These calculated values have been blurred a little, so none is exact.

With approximate r2SCAN+rVV10 with HSE06 band edges, the electron barrier from the lower sheet into the upper for the 2D heterostructure In2Se3-oct/GaSe is -2.33 eV.
We report the approximate HSE binding energy (positive if they attract) (Fermi level at the host's own trapped electron's level) for F on O's site next to Y on Zr's site in ZrSiO4 (I41/amd) (remark: the host may rearrange around F_O–Y_Zr(-2); the host may rearrange around F_O(-1)) as about 0.1 eV.
Applied to Ni migration by the vacancy mechanism in Ru (P63/mmc, hcp, on Ru's site, paired with a vacancy of Ru), approximate r²SCAN gives the top of the highest hop in which the guest moves as 1.55 eV.
The approximate HSE06+SOC result for the electron barrier from the first layer into the second of the interface of GaAs with AlAs<sub>0.3125</sub>P<sub>0.5</sub>Sb<sub>0.1875</sub>, coherently strained to (110)-oriented GaAs is about -0.19 eV.
Using approximate r²SCAN, we find that the binding energy (positive if they attract) (F_O(+1) + Sn_In(+1) → F_O–Sn_In(+2)) for F at the O position complexed with Sn at the In position (F<sub>O</sub>–Sn<sub>In</sub>) in bixbyite indium(III) oxide is about -0.60 eV.
In the approximate r²SCAN description of Cu as an interstitial at the interface of Si0.5Ge0.5 on Si(001) (1.69×10¹⁴ per cm²) (remark: another sort of site lies lower; the alloy is an ordered stand-in), the energy relative to the main interface site (as an interstitial, in the interior of Si0.5Ge0.5) is about 0.25 eV.
Using approximate HSE, we find that the binding energy (positive if they attract) (Fermi level at mid-gap) for O on P's site next to interstitial H in zinc-blende GaP (F-43m) is 1.5 eV.
